Estimates, from a fitted model

# ML-estimated average atomic volume [Å³ per atom]; ML-estimated coefficient of linear thermal expansion [10⁻⁶/K]
Ta₃BeCoPd₃ is 14.5 9.3
GaBiI6 is 42 26.9
Ca₂.₅₅Be₀.₄₅N₂ (space group Ia3̄, #206) is 16.6 13.2
Sn₂HgH₆SNCl is 15.7 23.0
RbLuCO5 is 14.2 16.7
Cr₀.₉₂Mo₀.₀₈PbO₄ is 14.8 16.6
NaSiHoO₄ is 12.8 9.0
NaAl₂Ir is 15.7 13.5
Rb6Ho21Se34Cl (space group C2/m) is 29 14.0
SbH₇C₉Br₂ is 13.9 29.5
AsCoPt₅ is 14.9 11.6
PrBiSe is 28 14.6
Ba₃In₂N₄ is 20 12.1
Na2P12Sr9O40 is 13.6 15.0
ScH₆SeC₂Br₃ is 16.8 25.5
H₆Ir₂O₈Sr is 9.9 14.5
RbGaV2O7 is 15.1 11.1
Rb₅H₁₀P₃O₂B₃Cl₄ is 18.4 32.1
Ho6FeTe2 is 26 12.9
C₆F₄HgBr₀.₅I₁.₅N₃ (space group P1̄, #2) is 18.5 27.5
NaSCO₄ is 13.3 29.3
SH₄C₅N₃O is 11.2 26.7
Ta₄Nb₂Ge₄S₂₃ is 23 12.0
BaCa₅La₇O₂₄Ta₃ is 14.8 10.2
Ba7Co2Ga3S9F9 is 20 14.3
La₂ScTaO₇ (space group Fd3̄m, #227) is 13.7 9.0
Mn(GeW)₂ is 14.5 9.9
CdPH₈C₆BrN₃ is 12.7 23.6
W₃Ru₃O₁₁ is 11.1 5.7
ClCsF₄O (space group Pnma, #62) is 18.9 46.1
K₂LiBiF₆ is 15.5 27.6
Ta₀.₆Nb₂.₄ICo₆ is 14.3 11.2